Calculated results with some random noise added

| Crystal | Space group | Case | Method | Migration energy (Em) parallel to [0 1 0] [eV] |
|---|---|---|---|---|
| monoclinic hafnia | No. 14 | K hopping between interstitial positions, +1 charge state | approximate HSE06 | 2.22 |